ML α-In2Se3 (octahedral In down)/Rh(100) was studied in ML-r2SCAN+rVV10 with HSE06 band edges (remark: this method failed a lab check), where its barrier height ΦBn equals -0.05 eV.

Within ML-r2SCAN+rVV10 with HSE06 band edges, orthorhombic ZrSi2(010) on a rhombohedral Ba3P2O8(01-15) substrate, fit 2 (remark: this method failed a lab check) is found to have a barrier height ΦBn of 2.03 eV.

Within ML-r2SCAN meta-GGA, the MgB2C6 (201) surface (space group Cmce) is found to have an ionization potential (IP) of 4.52 eV.

MgHgTe2 (space group I-42d) was studied in ML-r2SCANh (remark: without LO-TO splitting), where its top zone-centre optical mode equals 258 1/cm.